Values estimated by a neural network for known or invented materials (not first-principles results).

We ran ML-r2SCAN+rVV10 on MgHfNi4 (3 1 1) (F-43m) and found that its workfunction is 4.24 eV.